Estimates for ideal, clean interfaces

Calculations on a film of Pd5B2(100) on Ni2Ge(001) with surrogate r²SCAN+rVV10 yield a work of separation (WoS) of 3.5 J/m2.

With surrogate r²SCAN+rVV10, we obtain for a film of Ni3Se2(10-11) on Co2MnSn(111) a work of separation (WoS) of 2.58 J/m2.

With surrogate r²SCAN+rVV10, we obtain for a film of Tl(10-10) on InTe(111) a work of separation (WoS) of 0.71 J/m2.

With surrogate r²SCAN+rVV10, we obtain for a film of NiS(11-20) on ZrRh3(110) a work of separation (WoS) of 2.79 J/m2.

Calculations on a film of MgS(100) on PbTe(100) with surrogate r²SCAN+rVV10 yield a work of separation (WoS) of 0.34 J/m2.

Calculations on Pm-3m MgPd(100) on P-4m2 AlInP2(112) [zincblende (110)] with surrogate r²SCAN+rVV10 (remark: this method failed a lab check: work of separation) yield a work of separation (WoS) of 2.3 J/m2.

With surrogate r²SCAN+rVV10, we obtain for a film of Co2FeAl(110) on AuI(001) (remark: this method failed a lab check: work of separation) a work of separation (WoS) of 0.85 J/m2.

With surrogate r²SCAN+rVV10, we obtain for a film of CoGa3(001) on ScAuSn(100) (remark: this method failed a lab check: work of separation) a work of separation (WoS) of 2.65 J/m2.

Calculations on a film of Mo5Ge3(100) on YZn(100) with surrogate r²SCAN+rVV10 yield a work of separation (WoS) of 2.86 J/m2.

With surrogate r²SCAN+rVV10, we obtain for a film of TiSi(110) on HfSiS(001) a work of separation (WoS) of 0.82 J/m2.

With surrogate r²SCAN+rVV10, we obtain for a film of BaSe(100) on Li2ZrF6(10-10) a work of separation (WoS) of 0.61 J/m2.

Calculations on Fm-3m ZrN(100) on I4/mcm Mo2B(101) with surrogate r²SCAN+rVV10 yield a work of separation (WoS) of 3.33 J/m2.

With surrogate r²SCAN+rVV10, we obtain for a film of ScPd3(110) on BaO(100) (remark: this method failed a lab check: work of separation) a work of separation (WoS) of 1.74 J/m2.

With surrogate r²SCAN+rVV10, we obtain for a film of Be(10-10) on BaPd(010) a work of separation (WoS) of 1.41 J/m2.

Calculations on a film of HfSiO4(101) on InGaO3(10-12) with surrogate r²SCAN+rVV10 yield a work of separation (WoS) of 1.49 J/m2.

With surrogate r²SCAN+rVV10, we obtain for a film of Te(10-10) on MgTe2O5(110) a work of separation (WoS) of 0.27 J/m2.

Calculations on a film of TiS3(101) on GeAsSe(001) with surrogate r²SCAN+rVV10 yield a work of separation (WoS) of 0.22 J/m2.

With surrogate r²SCAN+rVV10, we obtain for Pm-3m Ti3AlC(110) on P4/mbm Ta3B2(111) a work of separation (WoS) of 4.96 J/m2.

With surrogate r²SCAN+rVV10, we obtain for a film of Mo3Ge(110) on SrTl(111) a work of separation (WoS) of 2.49 J/m2.

Calculations on a film of SrTl(110) on Si(100) with surrogate r²SCAN+rVV10 (remark: this method failed a lab check: work of separation) yield a work of separation (WoS) of 2.15 J/m2.

Calculations on R-3m Bi3Se4(0001) on Pnma PtSi(100) with surrogate r²SCAN+rVV10 yield a work of separation (WoS) of 1.03 J/m2.

With surrogate r²SCAN+rVV10, we obtain for Pm-3m Ti3InN(100) on I41/amd Mo2N(001) a work of separation (WoS) of 5.24 J/m2.

Calculations on a film of Sn(100) on Nb6C5(11-1) with surrogate r²SCAN+rVV10 yield a work of separation (WoS) of 2.47 J/m2.

Calculations on a film of Cr3Si(111) on BaS(100) with surrogate r²SCAN+rVV10 (remark: this method failed a lab check: work of separation) yield a work of separation (WoS) of 1.37 J/m2.